Estimates for ideal, clean interfaces

- Fm-3m Cu(111) on C2/m AlNbO4(110): ML-estimated r2SCAN+rVV10 (remark: this method failed a lab check: work of separation) work of separation 0.91 J m-2
- Pt(001) on N-ended Ta2N(−12−11) (ε-Fe2N structure): ML-estimated r2SCAN+rVV10 (remark: this method has passed no lab check, and failed one on pairs that react) work of separation 4.5 J m-2
- P4/mmm TiAl(101) on R-3c Ni3C(11-23): ML-estimated r2SCAN+rVV10 work of separation 4.52 J m-2
- I4/mcm Mo5Si3(110) on Pm-3m YZn(110): ML-estimated r2SCAN+rVV10 work of separation 3.14 J m-2